Surrogate-model predictions

alpha-Al2O3 (R-3c), Ni on Al's site next to S on O's site | ML-HSE | binding energy (positive if bound) for Ni$_{Al}$ (q = -2) + S$_{O}$ (q = 0) -> (Ni$_{Al}$–S$_{O}$) (q = -2) 0.86 eV
2H-MoS$_2$, fluorine-manganese pair (F$_{i}$–Mn$_{Mo}$) | surrogate HSE | binding energy (positive if bound) for neutral defects 0.89 eV
Si-I, tin-silver pair (SnSi–AgSi) | estimated HSE | binding energy (positive if bound) for Ag$_{Si}$ (q = 0) + Sn$_{Si}$ (q = 0) -> (Ag$_{Si}$–Sn$_{Si}$) (q = 0) 0.29 eV
cubic diamond (C), cobalt-sulfur pair (Co$_{i}$–S$_{C}$) | ML-HSE | binding energy (positive if bound) for S$_{C}$ (q = +1) + Co$_{i}$ (q = +1) -> (S$_{C}$–Co$_{i}$) (q = +2) -0.87 eV
alpha-CaF$_2$, tantalum-silicon pair (TaCa–SiCa) | ML-estimated HSE | binding energy (positive if bound) for Si$_{Ca}$ (q = -1) + Ta$_{Ca}$ (q = -1) -> (Si$_{Ca}$–Ta$_{Ca}$) (q = -2) 1.71 eV
wurtzite AlN (P6$_3$mc, #186), chromium-tin pair (Cr$_{i}$–Sn$_{Al}$) | surrogate HSE | binding energy (positive if bound) for Sn$_{Al}$ (q = -1) + Cr$_{i}$ (q = 0) -> (Sn$_{Al}$–Cr$_{i}$) (q = -1) 1.02 eV
monoclinic HfO$_2$ (P2$_1$/c, #14), zirconium-copper pair (ZrHf–CuHf) | ML-predicted HSE | binding energy (positive if bound) for E$_F$ at midgap 0.1 eV
cubic BAs (F$\bar{4}$3m, #216), strontium-sulfur pair (SrB–SAs) | estimated HSE | binding energy (positive if bound) for S$_{As}$ (q = +1) + Sr$_{B}$ (q = -1) -> (S$_{As}$–Sr$_{B}$) (q = 0) 1.6 eV
wurtzite ZnO (P63mc), Ag on Zn's site next to Sc on Zn's site | ML-estimated HSE | binding energy (positive if bound) for Ag$_{Zn}$ (q = 0) + Sc$_{Zn}$ (q = +1) -> (Ag$_{Zn}$–Sc$_{Zn}$) (q = +1) 0.16 eV
zinc-blende GaAs, carbon-lutetium pair (C$_{i}$–Lu$_{Ga}$) | ML-HSE | binding energy (positive if bound) for Lu$_{Ga}$ (q = 0) + C$_{i}$ (q = 0) -> (Lu$_{Ga}$–C$_{i}$) (q = 0) 0.39 eV
tungstenite (WS$_2$) (P6$_3$/mmc, #194), vacancy-tin pair (VS–SnW) | ML-predicted HSE | binding energy (positive if bound) for Sn$_{W}$ (q = -1) + v$_{S}$ (q = 0) -> (Sn$_{W}$–v$_{S}$) (q = -1) 0.78 eV
cubic In$_2$O$_3$, tellurium-germanium pair (TeO–GeIn) | ML-HSE | binding energy (positive if bound) for Ge$_{In}$ (q = +1) + Te$_{O}$ (q = +4) -> (Ge$_{In}$–Te$_{O}$) (q = +5) -0.45 eV